{"compound": "Ga₂LiS₃I", "space_group": "Cm, monoclinic", "method": "ML-r²SCAN+rVV10", "m_e* [m_e]": 0.3}
{"compound": "ZnBaOTe", "space_group": "P1̄, triclinic", "method": "ML-r2SCAN", "m_e* [m_e]": 0.4}